Output of a DFT surrogate for possibly hypothetical materials (not first-principles results):

We ran ML-DFT (r2SCAN) on Zn3Pd4Ni [P4/mmm, tetragonal] and found that its density of states at the Fermi level is 0.372 per eV per atom.
When OsTa6Zr4O2 [Pm, monoclinic] is calculated with ML-DFT (r2SCAN), the density of states at the Fermi level is 0.65 per eV per atom.
When FeGaSn [F-43m] is calculated with ML-DFT (r2SCAN), the density of states at the Fermi level is 0.436 per eV per atom.
When Pd2ScLaGe4 [Amm2, orthorhombic] is calculated with ML-DFT (r2SCAN), the density of states at the Fermi level is 0.381 per eV per atom.